Estimates, from a fitted model

For each compound: ML-estimated forbidden gap [eV]; ML-estimated modulus of compression [gigapascals]; ML-estimated melting point [K]; ML-estimated enthalpy of formation [eV/atom]; ML-estimated static dielectric constant ε(0)
Yb2BeS4 (space group Fd-3m, #227), 2.42 79 1800 -1.9 13
Bi7Se7I3Cl4, 1.33 26.2 820 -0.52 39
Ca2TbInTe5, 1.34 34.1 1300 -1.4 17
K2HgSe2, 2.38 19.9 920 -1.0 9
Tl2IrGaS4, 1.32 39.6 1100 -0.54 21
Ba1.7939H2.618Pb0.0181Br, 2.87 27.7 1100 -1.2 10
Ge12H2O25, 4.87 92 1200 -1.9 8
Ag8Hf2Se13, 1.00 41.6 970 -0.46 14
Gd6Te13Tl2Y2, 0.88 39.8 1500 -1.4 21
YB5NiO10, 4.67 193 1600 -2.8 8.0
Rb2GePbO4 (space group P21/c, #14), 3.59 36.4 1100 -1.8 11
Li0.94Na0.06Cu3TiTe4, 1.35 35.4 1100 -0.52 10
Ce3Fe0.1Ga0.48Al1.12S7, 2.22 67 1700 -2.0 14
Cs3LaAs2S8, 2.54 17.4 990 -1.1 10
CsCeSe4, 1.55 26.2 1200 -1.4 11
Bi2Cr0.81Te0.19O6, 1.87 54 1100 -1.4 28